# ML estimates

## Nd9Cu3Si4Ni2S25 (space group P-421m), (101) surface, from the bulk band edges
ML-r2SCAN meta-GGA results
remark: 4f levels left out
IP: 5.3 eV

## lithium oxide (space group Pn-3m), point defect V<sub>O</sub> (q = 0), O-rich regime
ML-r2SCAN meta-GGA results
defect formation energy: 7.0 eV

## HfTi<sub>2</sub>N<sub>3</sub> (0001) surface (space group P6<sub>3</sub>/mmc)
an ML model of the study of adsorption in HSE06 (starting from r2SCAN's structures) results
ΔE_H* (HSE06): -1.3 eV

## BaCa3Cu4Ge4 (space group Cmc21)
ML-PBEsol + spin-orbit coupling results
ρ(300 K): 50 μΩ·cm

## P-3m1 La2O3(0001) on P4/nmm Ta2Se(001)
ML-r2SCAN+rVV10 results
remark: this method failed a lab check
interfacial work of separation: 0.5 J m-2

## YCu3Te3 (space group R-3)
ML-r2SCAN meta-GGA results
effective mass of electrons: 0.7 m_e

## Au<sub>3</sub>Fe/amorphous Al<sub>2</sub>O<sub>3</sub> interface
ML-r2SCAN meta-GGA results
remark: a learned potential made the glass; this method failed a lab check
effective metal work function: 4.8 eV

## U<sub>2</sub>Fe<sub>3</sub>Si (30-31) surface (space group P6<sub>3</sub>/mmc)
ML-r2SCAN meta-GGA results
work function φ: 3.6 eV

## Te<sub>5</sub>AsP<sub>4</sub> (space group Immm)
ML-r2SCAN meta-GGA results
B<sub>0</sub>: 48 GPa

## Bi<sub>4</sub>O<sub>2</sub>(SO<sub>4</sub>)S<sub>3</sub> (space group Cm)
ML-r2SCAN+rVV10 results
effective mass of electrons: 0.5 m_e

## Ag<sub>2</sub>SiTeSe<sub>2</sub> (space group Imm2)
ML-r2SCAN+rVV10 results
remark: without LO-TO splitting
ω<sub>max</sub>(Γ): 437 cm⁻¹

## Ge/Si<sub>1−x</sub>Ge<sub>x</sub> (x = 0.96875) interface, pseudomorphic on Al<sub>0.6875</sub>Ga<sub>0.3125</sub>As(001)
ML-HSE06 + spin-orbit coupling results
remark: this method failed a lab check
E<sub>c</sub>(Si<sub>0.03125</sub>Ge<sub>0.96875</sub>) - E<sub>c</sub>(Ge): 0.0 eV

## melt-quenched amorphous Co–Zr–B (70 at.% Co, 18 at.% Zr and 12 at.% B)
ML-r2SCAN meta-GGA results
remark: a learned potential made the glass
material density: 8.0 g/cm^3

## Y on N-terminated diamond(110)
ML-r2SCAN meta-GGA results
interfacial energy γ: 2.9 J m-2

## K<sub>x</sub>Ag<sub>1−x</sub>NbO<sub>3</sub> (x = 0.5)/NaTaO<sub>3</sub> interface, pseudomorphic on PrScO<sub>3</sub>(001)
an ML model of a dielectric-dependent hybrid + spin-orbit coupling results
remark: this method failed a lab check
E<sub>v</sub>(K<sub>0.5</sub>Ag<sub>0.5</sub>NbO<sub>3</sub>) - E<sub>v</sub>(NaTaO<sub>3</sub>): 0.4 eV

## cubic BaZrO<sub>3</sub>(100) with a cubic ScPt<sub>3</sub>(100) overlayer
ML-r2SCAN+rVV10 with HSE06 band edges results
remark: this method failed a lab check
Schottky barrier height for electrons: 1.1 eV

## Hf4Ga5Sn (space group P4/m), (121) surface
ML-RPBE results
hydrogen adsorption energy calculated with the RPBE functional: -0.5 eV

## melt-quenched amorphous Fe–Nb–Si (73 at.% Fe, 17 at.% Nb and 10 at.% Si)
ML-r2SCAN meta-GGA results
remark: a learned potential made the glass
E<sub>form</sub>: 0.0 eV/atom

## BaSb2 (space group P4332)
ML-r2SCAN+rVV10 results
B<sub>0</sub>: 29 GPa

## Na<sub>2</sub>BiNpO<sub>6</sub> (space group P2<sub>1</sub>/c)
ML-r2SCAN+U results
hole effective mass: 1.5 m_e

## Hf<sub>15</sub>WO<sub>9</sub>N<sub>16</sub> (space group R3), point defect V<sub>N</sub> (q = 0), N-rich regime
ML-DFT (PBEsol) results
defect formation energy: 2.4 eV

## La<sub>3</sub>PdIn<sub>11</sub> (space group P4/mmm)
ML-r2SCAN meta-GGA results
estimated energy gap: 0.0 eV

## Hf<sub>4</sub>WC<sub>5</sub> (space group I4/m)
ML-r2SCAN meta-GGA results
ΔH<sub>f</sub>: -0.8 eV/atom

## glassy GeScO<sub>x</sub> (Ge:Sc = 82:18)
ML-r2SCAN meta-GGA results
remark: a learned potential made the glass
E<sub>form</sub>: -2.3 eV/atom

## Nb2S9 (space group P-1), P on S's site, in the growth that favours it most
ML-r2SCAN+rVV10 with HSE06 band edges results
remark: further charges may be stable
defect formation energy E^f for a mid-gap Fermi level: 1.2 eV

## amorphous Hf0.8Ge0.2O1.2 on SiGe
ML-r2SCAN with hybrid band edges results
remark: a learned potential made the glass; this method failed a lab check
conduction-band offset ΔE<sub>c</sub> (Hf<sub>0.8</sub>Ge<sub>0.2</sub>O<sub>1.2</sub> minus SiGe): 1.8 eV

## MoSe<sub>2</sub>Cl<sub>12</sub> (space group Fdd2)
ML-r2SCAN+U+rVV10 results
hole effective mass: 9 m_e

## BaCa2Si3O9 (space group P-1), at 300 K
ML-r2SCAN+U results
lattice thermal conductivity κ<sub>pure</sub> of isotopically pure material: 2.4 W m-1 K-1

## NbCr<sub>2</sub> contact on SiGe(001)
ML-r2SCAN with HSE06 band edges results
remark: this method failed a lab check
Schottky barrier height for electrons: 0.6 eV

## Li<sub>16</sub>Sn<sub>7</sub>SiO<sub>24</sub> (space group P1)
an ML model of a calculation of effective masses (r2SCAN on HSE06's structure, without spin-orbit coupling) results
average effective mass of holes: 6 m_e

## glassy SiCaPO<sub>x</sub> (Si:Ca:P = 80:11:9)
ML-r2SCAN+rVV10 results
remark: a learned potential made the glass
material density: 2.3 g/cm^3

## potassium thiogallate (space group Immm)
ML-r2SCAN meta-GGA results
static k value: 8